Estimates for ideal, clean interfaces

Within ML-r2SCAN+rVV10, Ac(111) covered by CoSn(0001) is found to have a work of separation of 3.01 J m-2.
PbSe(100) covered by Pd(100) was studied in ML-r2SCAN+rVV10 (remark: this method failed a lab check: work of separation), where its work of separation equals 2.06 J m-2.
FeGa$_{3}$(101) covered by α-W(110) was studied in ML-r2SCAN+rVV10 (remark: this method failed a lab check: work of separation), where its work of separation equals 3.91 J m-2.
Cu$_{6}$Sn$_{5}$(001) covered by MnBi(10$\bar{1}$0) was studied in ML-r2SCAN+rVV10, where its work of separation equals 1.48 J m-2.
Within ML-r2SCAN+rVV10, Ru(10$\bar{1}$1) covered by NbSi$_{2}$(10$\bar{1}$1) is found to have a work of separation of 5.03 J m-2.
Within ML-r2SCAN+rVV10, RuAl(110) covered by Nb$_{2}$B$_{3}$(111) is found to have a work of separation of 4.07 J m-2.
AgLaOS(001) covered by ScAuSn(100) was studied in ML-r2SCAN+rVV10, where its work of separation equals 1.73 J m-2.
Pnma TiB(101) on Fm-3m VN(100) was studied in ML-r2SCAN+rVV10, where its work of separation equals 3.82 J m-2.
Within ML-r2SCAN+rVV10, RbLaO$_{2}$(0001) covered by SrIn$_{2}$P$_{2}$(0001) is found to have a work of separation of 0.44 J m-2.
Within ML-r2SCAN+rVV10, R-3m LaCuO2(01-12) on Pnma GeSe(100) is found to have a work of separation of 0.61 J m-2.
Within ML-r2SCAN+rVV10, TaAs(001) covered by TaN(10$\bar{1}$0) [P$\bar{6}$m2] is found to have a work of separation of 3.61 J m-2.
Within ML-r2SCAN+rVV10, Fm-3m Pd(111) on I4/m Ti5Se4(100) is found to have a work of separation of 2.3 J m-2.
PbS(110) covered by AgGaS$_{2}$(101) was studied in ML-r2SCAN+rVV10, where its work of separation equals 0.76 J m-2.
RuAl(110) on VSi-ended V3Si(001) (A15 structure) was studied in ML-r2SCAN+rVV10 (remark: this method has passed no lab check, and failed one on pairs that react), where its work of separation equals 4.63 J m-2.
Within ML-r2SCAN+rVV10, Pm-3m YPd3(100) on Pm-3m SmRh(111) is found to have a work of separation of 3.34 J m-2.
BaCl$_{2}$(100) covered by MoB(001) was studied in ML-r2SCAN+rVV10 (remark: this method failed a lab check: work of separation), where its work of separation equals 0.67 J m-2.